Y8IrAg2 in C2/m / ML-PBEsol + spin-orbit coupling / ρ(300 K) 119 μΩ-cm
Zr<sub>6</sub>FeSi<sub>2</sub> in P-62m / ML-GGA-PBEsol / ρ(300 K) 96 μΩ-cm
TiZnGe in Pnma / ML-r2SCAN meta-GGA / ρ(300 K) 40.5 μΩ-cm
ScTa<sub>2</sub>B<sub>6</sub> in R-3m / ML-r2SCAN meta-GGA / ρ(300 K) 7.8 μΩ-cm
Cr<sub>4</sub>CuTe<sub>4</sub>Se<sub>4</sub> in P4/m / ML-r2SCAN meta-GGA / ρ(300 K) 98 μΩ-cm
Sc<sub>4</sub>B in P4<sub>2</sub>/mmc / ML-GGA-PBEsol / ρ(300 K) 124 μΩ-cm
Zr<sub>2</sub>Se in P6<sub>3</sub>/mmc / ML-r2SCAN meta-GGA / ρ(300 K) 62 μΩ-cm
MgAu<sub>4</sub>Cd<sub>2</sub> in I4/mmm / ML-PBEsol + spin-orbit coupling / ρ(300 K) 9.6 μΩ-cm
SrPt<sub>2</sub>AuB in P4mm / ML-r2SCAN meta-GGA / ρ(300 K) 8.8 μΩ-cm
La<sub>2</sub>Zn<sub>2</sub>Si in C2/m / ML-r2SCAN meta-GGA / ρ(300 K) 147 μΩ-cm
Sc<sub>4</sub>AgGa<sub>2</sub>Al in R-3m / ML-r2SCAN meta-GGA / ρ(300 K) 45.1 μΩ-cm
Sc<sub>6</sub>PtCu<sub>5</sub> in Pmm2 / ML-r2SCAN meta-GGA / ρ(300 K) 37.4 μΩ-cm
CsCl-type ZrZn / ML-GGA-PBEsol / ρ(300 K) 28.4 μΩ-cm
Tb<sub>5</sub>SiTe<sub>5</sub> in C2/m / ML-r2SCAN meta-GGA / ρ(300 K) 38.3 μΩ-cm
Ta<sub>2</sub>N<sub>3</sub> in Immm / ML-GGA-PBEsol / ρ(300 K) 47 μΩ-cm
Sc2CoO in R-3m / ML-r2SCAN meta-GGA / ρ(300 K) 59 μΩ-cm
Pd<sub>5</sub>TlSi in P4/mmm / ML-r2SCAN meta-GGA / ρ(300 K) 8.3 μΩ-cm
BaAl3 in Cmcm / ML-r2SCAN meta-GGA / ρ(300 K) 37.7 μΩ-cm
WMoMn<sub>2</sub>P<sub>4</sub> in P-6m2 / ML-r2SCAN meta-GGA / ρ(300 K) 40.1 μΩ-cm
Sc3TiC3Y2 in C2/m / ML-r2SCAN meta-GGA / ρ(300 K) 69 μΩ-cm
AlB<sub>16</sub>Rh in P-1 / ML-r2SCAN meta-GGA / ρ(300 K) 51 μΩ-cm
Ag<sub>3</sub>SbSe<sub>4</sub> in P-43m / ML-r2SCAN meta-GGA / ρ(300 K) 89 μΩ-cm
Dy2Cu2Ag3 in Cmcm / ML-r2SCAN meta-GGA / ρ(300 K) 28.1 μΩ-cm
Fe<sub>2</sub>MnGa in P4/mmm / ML-GGA-PBEsol / ρ(300 K) 28.5 μΩ-cm
ZrTi<sub>7</sub>N<sub>8</sub> in R32 / ML-PBEsol + spin-orbit coupling / ρ(300 K) 19.9 μΩ-cm
MgBeZn<sub>3</sub>Ni<sub>3</sub> in R-3m / ML-r2SCAN meta-GGA / ρ(300 K) 9.6 μΩ-cm
MoTc2Ge in Fm-3m / ML-r2SCAN meta-GGA / ρ(300 K) 30.6 μΩ-cm
LuNbN2 in Pnma / ML-GGA-PBEsol / ρ(300 K) 58 μΩ-cm
HoNiP in P6<sub>3</sub>/mmc / ML-r2SCAN meta-GGA / ρ(300 K) 29.2 μΩ-cm
Hf<sub>6</sub>Nb<sub>35</sub>WN<sub>22</sub> in I222 / ML-GGA-PBEsol / ρ(300 K) 53 μΩ-cm
FeCuAsI in P4/nmm / ML-r2SCAN meta-GGA / ρ(300 K) 66 μΩ-cm
LaGe in Cmcm / ML-r2SCAN meta-GGA / ρ(300 K) 61 μΩ-cm